Machine-learning estimates, not calculations

* 4H-SiC (space group P63mc), vanadium (V, which isn't a vacancy) on Si's site next to interstitial Si: estimated HSE06 binding energy (positive if they attract) (vanadium_Si(-1) + Si_i(+2) → vanadium_Si–Si_i(+1)) 2.52 eV
* monoclinic HfO2, W on Hf's site next to interstitial Li: ML-HSE06 binding energy with the Fermi level at the conduction band's bottom 0.93 eV